Predictions of a model fitted to DFT for real and hypothetical materials:

According to ML-r2SCAN, Ca₂Sc₄Mn₃O₂ (I4/mmm) has a DOS(EF) of 0.476 per eV per atom.

According to ML-r2SCAN, Y7Co2S2 (Imm2) has a DOS(EF) of 0.482 per eV per atom.

According to ML-r2SCAN, La₂IrZr₃Ga₄ (P4̄m2) has a DOS(EF) of 0.73 per eV per atom.

At the ML-r2SCAN level, CaNi₃Ge₂ (P6̄2m) shows a DOS(EF) of 0.519 per eV per atom.

At the ML-r2SCAN level, RaSr8Ga2AgPd (P4mm) shows a DOS(EF) of 0.603 per eV per atom.

According to ML-r2SCAN, Y₂CrAgCo (P4/mmm) has a DOS(EF) of 0.659 per eV per atom.

At the ML-r2SCAN level, Hf3Co8Mn (R3m) shows a DOS(EF) of 0.92 per eV per atom.

At the ML-r2SCAN level, Mg2PdSi3 (Cm) shows a DOS(EF) of 0.265 per eV per atom.

According to ML-r2SCAN, LaPd₅Si₂ (Immm) has a DOS(EF) of 0.415 per eV per atom.

At the ML-r2SCAN level, NbV₆Cr (Amm2) shows a DOS(EF) of 1.26 per eV per atom.

According to ML-r2SCAN, LaZrRuIn (P4mm) has a DOS(EF) of 0.505 per eV per atom.

At the ML-r2SCAN level, ScIr₂Al₇ (I4/mmm) shows a DOS(EF) of 0.388 per eV per atom.

At the ML-r2SCAN level, CaSc₂Pd₃Si₃ (Amm2) shows a DOS(EF) of 0.518 per eV per atom.

According to ML-r2SCAN, ScNiRh₄Sn₂ (P4/mmm) has a DOS(EF) of 0.310 per eV per atom.

At the ML-r2SCAN level, Y₇Sn (P4/mmm) shows a DOS(EF) of 0.82 per eV per atom.

At the ML-r2SCAN level, Hf₃AsS₃ (P6₃/m) shows a DOS(EF) of 0.334 per eV per atom.